# Surrogate-model predictions for possibly hypothetical materials (not calculations)

At the ML-r²SCANh level, double perovskite TaDySr2O6 (remark: without LO-TO splitting) shows a highest-frequency Γ mode without LO–TO splitting of 819 cm⁻¹.